Estimates, from a fitted model

RT ML-estimated formation enthalpy per atom of U6Zn2PbO21: -2.98 eV/atom